Surrogate-model predictions

Mn_int [+3] in LaAlO3 in R-3c (rhombohedral) was studied in surrogate r2SCAN, where its kinetic barrier to long-range diffusion equals 1.53 eV. Vacancy-assisted Cr on Rh sites (with V_Rh) in Rh in Fm-3m (fcc) was studied in ML-predicted r2SCAN, where its migration barrier equals 1.71 eV. Within surrogate hybrid DFT (HSE06), diffusion of interstitial vanadium in bulk 2H-tungsten disulfide in P6<sub>3</sub>/mmc, no. 194 (triply positive) is found to have a migration barrier of 1.31 eV. I on the Ti site paired with a Ti vacancy in C54 TiSi2 was studied in ML-predicted r2SCAN, where its migration barrier equals 4.11 eV.